Machine-learning estimates for real and hypothetical materials (not simulated directly):

## CaMg(CO3)2 (space group R-3), Li on Ca's site
ML-DFT-HSE06 results
remark: further charges may be stable
transition level above valence band (0/-1): 0.9 eV

## GeTe (space group R3m), Co atom occupying a Te lattice site (CoTe)
ML-r2SCAN+rVV10 with HSE06 band edges results
remark: further charges may be stable
transition level above valence band (0/-1): 0.1 eV

## Bi2P4O13 (space group C2/c), C on O's site
ML-DFT-HSE06 results
remark: further charges may be stable
transition level above valence band (0/-1): 2.9 eV

## ordered Mg0.25Cd0.75Te (space group P-43m), Ir atom occupying a Mg lattice site (IrMg)
ML-DFT-HSE06 results
remark: further charges may be stable
transition level above valence band (0/-1): 1.5 eV

## ordered AlSe0.5S0.5 (space group P3m1), S antisite on the Al site (SAl)
ML-r2SCAN+rVV10 with HSE06 band edges results
remark: further charges may be stable
transition level above valence band (0/-1): 0.7 eV

## Mo2S9Zn3 (space group P21/m), vacancy on the S sublattice (VS)
ML-r2SCAN with HSE06 band edges results
remark: further charges may be stable
transition level above valence band (0/-1): 1.7 eV

## BiO7TlY2 (space group C2221), Sn atom occupying a Bi lattice site (SnBi)
ML-r2SCAN with HSE06 band edges results
remark: further charges may be stable
transition level above valence band (0/-1): 0.7 eV

## Ag3Al2InSe6 (space group I-4), vacancy on the Se sublattice (VSe)
ML-DD-RSH-CAM results
remark: further charges may be stable
transition level above valence band (0/-1): 2.1 eV

## Mg2P2Se6 (space group R-3), Br on Se's site
ML-r2SCAN+rVV10 with HSE06 band edges results
remark: further charges may be stable
transition level above valence band (0/-1): 1.5 eV

## O6Ra2TaYb (space group Fm-3m), N atom occupying an O lattice site (NO)
ML-r2SCAN with HSE06 band edges results
remark: further charges may be stable
transition level above valence band (0/-1): 2.2 eV

## Ag2OSe3SiZn (space group Cm), vacancy on the O sublattice (VO)
ML-DD-RSH-CAM results
remark: further charges may be stable
transition level above valence band (0/-1): 1.7 eV

## LiN2OYZr (space group Pm), vacancy on the Y sublattice (VY)
ML-DFT-HSE06 results
remark: further charges may be stable
transition level above valence band (0/-1): 0.9 eV

## Cu3InAl2Se6 (space group C2), Cu vacancy
ML-DFT-HSE06 results
remark: further charges may be stable
transition level above valence band (0/-1): 0.1 eV

## Cs4H10Mg3 (space group Cmce), Cu in an interstitial position (Cu_i)
ML-r2SCAN with HSE06 band edges results
remark: further charges may be stable
transition level above valence band (0/-1): 3.5 eV

## AgAsMgO4 (space group I-4), Ag antisite on the Mg site (AgMg)
ML-DD-RSH-CAM results
remark: further charges may be stable
transition level above valence band (0/-1): 3.2 eV

## Ba2Mg(AcO3)2 (space group R-3m), Ba on Mg's site
ML-DD-RSH-CAM results
remark: further charges may be stable
transition level above valence band (0/-1): 5.2 eV

## O4SnTi (space group Cm), Al atom occupying a Ti lattice site (AlTi)
ML-DD-RSH-CAM results
remark: further charges may be stable
transition level above valence band (0/-1): 1.5 eV

## Ba5Sb4 (space group Cmce), Ge atom occupying a Sb lattice site (GeSb)
ML-r2SCAN+rVV10 with HSE06 band edges results
remark: further charges may be stable
transition level above valence band (0/-1): 0.1 eV

## trigonal F6GeK2, S atom occupying a F lattice site (SF)
ML-DFT-HSE06 results
remark: further charges may be stable
transition level above valence band (0/-1): 5.6 eV

## Sr6ZrO8 (space group Fm-3m), Al on Zr's site
ML-DFT-HSE06 results
remark: further charges may be stable
transition level above valence band (0/-1): 1.3 eV

## Ag2Se4W (space group I-42m), Pd atom occupying a Se lattice site (PdSe)
ML-r2SCAN with HSE06 band edges results
remark: further charges may be stable
transition level above valence band (0/-1): 1.2 eV

## Mg4N12P6S (space group I-43m), Si atom occupying a N lattice site (SiN)
ML-DFT-HSE06 results
remark: further charges may be stable
transition level above valence band (0/-1): 4.0 eV

## Ag2AlInS2Te2 (space group I-4), Eu atom occupying an In lattice site (EuIn)
ML-DFT-HSE06 results
remark: further charges may be stable
transition level above valence band (0/-1): 0.8 eV

## ClF3RbSb (space group P-1), Cl interstitial (Cl_i)
ML-DFT-HSE06 results
remark: further charges may be stable
transition level above valence band (0/-1): 1.8 eV

## CGa3N3Si (space group P3m1), vacancy on the N sublattice (VN)
ML-r2SCAN with HSE06 band edges results
remark: further charges may be stable
transition level above valence band (0/-1): 3.1 eV

## BrTeY (space group P4/nmm), vacancy on the Te sublattice (VTe)
ML-DFT-HSE06 results
remark: further charges may be stable
transition level above valence band (0/-1): 1.7 eV

## Be7N6Si (space group Pmm2), C atom occupying a N lattice site (CN)
ML-DFT-HSE06 results
remark: further charges may be stable
transition level above valence band (0/-1): 1.0 eV

## strontium vanadate fluorapatite (FO12Sr5V3), H in an interstitial position (H_i)
ML-r2SCAN with HSE06 band edges results
remark: further charges may be stable
transition level above valence band (0/-1): 4.8 eV

## MgBeSi2P4 (space group C2), C on P's site
ML-r2SCAN+rVV10 with HSE06 band edges results
remark: further charges may be stable
transition level above valence band (0/-1): 0.1 eV

## Si3N4 (space group Fd-3m), As on N's site
ML-r2SCAN with HSE06 band edges results
remark: further charges may be stable
transition level above valence band (0/-1): 4.4 eV

## BBiRaS4 (space group C2/m), Ge atom occupying a S lattice site (GeS)
ML-DFT-HSE06 results
remark: further charges may be stable
transition level above valence band (0/-1): 1.8 eV

## BP2 (space group Pbam), Ge atom occupying a P lattice site (GeP)
ML-r2SCAN+rVV10 with HSE06 band edges results
remark: further charges may be stable
transition level above valence band (0/-1): 0.4 eV